# A fitted model's guesses for known or invented materials

## Al2Zn5Pd5Rh12 [P-6m2]
ML-DFT-r2SCAN results
N(EF): 0.81 per eV per atom

## Ba2SrVCoSi7 [C2/m]
ML-DFT-r2SCAN results
N(EF): 0.386 per eV per atom

## La4Pt [I41/amd]
ML-DFT-r2SCAN results
N(EF): 0.99 per eV per atom

## Mn4O7F [P1]
ML-r2SCAN+U results
N(EF): 0.0492 per eV per atom

## Zr3TiFe4 [P4/mmm]
ML-DFT-r2SCAN results
N(EF): 0.642 per eV per atom

## Zr24Co4Sn7Ir [R-3m]
ML-DFT-r2SCAN results
N(EF): 0.83 per eV per atom

## Cr3GaC [Cmcm]
ML-DFT-r2SCAN results
N(EF): 0.465 per eV per atom

## TiPt5As [P4/mmm]
ML-DFT-r2SCAN results
N(EF): 0.561 per eV per atom